{"formula": "tetragonal Ce4Mg2NbGe10", "sg": "P4/mbm", "xc": "ML-r2SCAN", "longitudinal sound speed [km/s]": 4.64}